Estimated by a model fitted to DFT

Q: What does ML-r2SCAN give for Ru_i carrying total charge +4 in AlN [P63mc] (wurtzite)?
A: The long-range migration barrier is 2.83 eV.

Q: What does estimated HSE06 give for a single P atom replacing Hf as a nearest neighbour of the P_Hf substitutional defect in HfO2 [Pca21]?
A: The stabilization energy of the pair in P_Hf(+1) + P_Hf(+1) → P_Hf–P_Hf(+2) is 0.84 eV.